We used a machine-learned model to estimate what the named method would give for every value below; these are not calculations or measurements. Some random noise has been added.

Density functional theory with ML-estimated HSE06 hybrid DFT puts the binding energy of the complex for neutral defects (> 0 is attractive) for Sn replacing B paired with Co at an interstitial site (Sn$_{B}$–Co$_{i}$) in c-boron nitride at about 1.09 eV.
The ML-estimated HSE06 hybrid DFT E_bind (neutral pair from neutral constituents, isolated defects minus complex) for the P(O)-Te(O) complex in HfSiO4 (#141) is 0.8 eV.
The ML-estimated HSE06 hybrid DFT functional places the defect binding energy (pair and separate parts all uncharged, positive means bound) for the oxygen adatom in the first coordination shell of one platinum atom adsorbed on the sheet in 1L-MoTe2 at 1.4 eV.
Estimated binding energy (positive if they attract) (between neutral defects) for a B–vacancy defect pair (B$_{\mathrm{Mg}}$–V$_{\mathrm{Mg}}$) in B1 magnesia (ML-estimated HSE06 hybrid DFT): 5.4 eV.
We report the ML-estimated HSE06 hybrid DFT binding energy (positive if they attract) (between neutral defects) for a pair made of a substitutional yttrium impurity and gold in an interstitial position (Y$_{\mathrm{C}}$–Au$_{\mathrm{i}}$) in diamond (carbon) as 2.38 eV.
With exchange and correlation described by ML-estimated HSE06 hybrid DFT, the association energy (positive = bound) for neutral pair from neutral constituents for an Au–Pt defect pair (Au_Ge–Pt_Ge) in rutile GeO2 is 0.71 eV.
For reference, the ML-estimated HSE06 hybrid DFT binding energy (positive if they attract) (between neutral defects) for the Te_O–P_In pair in InGaZnO4 (IGZO) (P2/m, ordered alloy) is 0.9 eV.
Using ML-estimated HSE06 hybrid DFT, we find that the pair binding energy for neutral defects (positive means attraction) for the Nbᵢ-Sᵢ associate in cubic Y₂O₃ (No. 206) is about 5.1 eV.
Property: binding energy (energy released when two neutral defects form a neutral pair); system: 1L-MoSe2 with aluminum at a site normally held by Mo sitting right next to a single molybdenum adatom; ML-estimated HSE06 hybrid DFT value: 2.81 eV.
Modelling the chromium–hydrogen complex (Cr_Zr–H_O) in ordered Hf0.5Zr0.5O2 (Pc, No. 7, ordered alloy structure) with ML-estimated HSE06 hybrid DFT, one finds that the binding energy (positive if they attract) (between neutral defects) is 0.91 eV.
Within ML-estimated HSE06 hybrid DFT, the binding energy of the complex (neutral pair from neutral constituents, positive = bound) for a pair made of a substitutional Si impurity at the Ga site and the Ta interstitial in zinc-blende GaP (F-43m) comes to 0.2 eV.
Our ML-estimated HSE06 hybrid DFT estimate of the complex binding energy (neutral defects, positive = bound) for a substitutional Ta impurity at the Ga site paired with a substitutional Y impurity at the Ga site (Ta_Ga–Y_Ga) in GaN is 0.3 eV.
For the complex binding energy for neutral pair from neutral constituents (positive if bound) of a vacancy of In next to Ni on In's site in zinc-blende InP (F-43m), ML-estimated HSE06 hybrid DFT yields -0.2 eV.
Our ML-estimated HSE06 hybrid DFT estimate of the pair binding energy for neutral defects (energy cost of separating the pair) for a Re–Se defect pair (Re_Zr–Se_O) in monoclinic ZrO2 (P21/c) is about 1.1 eV.
The ML-estimated HSE06 hybrid DFT result for the E_bind for neutral pair from neutral constituents (isolated defects minus complex) of the (Wᵢ + Crᵢ) complex in wurtzite beryllium monoxide (P6₃mc) is 1.54 eV.
According to ML-estimated HSE06 hybrid DFT, the pair binding energy for an added titanium atom on top of the layer and a vacancy left by a missing Se atom side by side in 1L-WSe2 (remark: all defects neutral) equals 3.6 eV.
Checked the ML-estimated HSE06 hybrid DFT binding energy (positive if they attract) (between neutral defects) for a complex of a F vacancy defect and Mn in an interstitial position in fluorite CaF2 and got 1.5 eV.
The binding energy (positive if they attract) (between neutral defects) for a Se atom occupying a P lattice site paired with an Al atom occupying an In lattice site (Se_P–Al_In) in InP, according to ML-estimated HSE06 hybrid DFT, is 0.3 eV.
